ML-PBEsol predicts that the (212) surface of HfBeGa2 (space group P4/mmm) has a surface formation energy of 1.7 J/m^2.
ML-r²SCAN predicts that orthorhombic Ag2HgGeS4 (space group Pna2_1) has a formation enthalpy of -0.3 eV atom⁻¹.
ML-r²SCAN predicts that Lu5Si3/H-terminated diamond(100) has an interface energy E_int of 1.7 J/m^2.
ML-PBEsol gives a (120)-oriented orthorhombic Eu4AlZn surface (space group Amm2) a surface formation energy of 0.7 J/m^2.
ML-r²SCAN predicts that cubic WNi4Pt (space group F-43m) has a shear elastic modulus of 134 GPa.
ML-r²SCAN and r²SCAN+rVV10 predicts that tetragonal LaAlSb2 (space group P-4m2) has an optical dielectric constant of 15.
ML-r²SCAN+D4 predicts that tetragonal HgF2·2H2O (space group I-4m2) has a bulk modulus of 55 GPa.
ML-r²SCAN gives Fe80Co18W2 glass (remark: a learned potential made the glass) a formation energy of 0.1 eV atom⁻¹.
an ML model of the study of adsorption in HSE06+D4 (starting from r²SCAN's structures) predicts that the (0001) surface of Bi2Ge2S5 (space group P-3m1) has an E_ads of CO (HSE06+D4) of -0.1 eV.
ML-r²SCAN gives monoclinic PdIrO4 (space group P2/m) a shear elastic modulus of 91 GPa.
ML-r²SCAN predicts that Sr2FePbN (space group I4/m) has a Drude plasma frequency of 1.6 eV.
ML-r²SCAN predicts that rhombohedral NbCu9Ga2 (space group R-3m) has an estimated band gap of 0.0 eV.
ML-r²SCAN gives monoclinic KBiSb2F10 (space group C2) an ε_s of 14.
ML-r²SCAN gives orthorhombic LuBeAlO4 (space group Pnma) an estimated band gap of 5.6 eV.
ML-r²SCAN+rVV10 with HSE06 band edges predicts that P-3m1 Ge2Sb2Te5(0001) on F-43m ZnTe(110) has a valence band lineup (Ge2Sb2Te5 measured from ZnTe) of 0.6 eV.
ML-r²SCAN+rVV10 predicts that Al2O3-TiO2-HfO2 glass (32.5 mol% HfO2 and 29.9 mol% Al2O3, balance TiO2) (remark: a learned potential made the glass) has a formation energy of -3.4 eV atom⁻¹.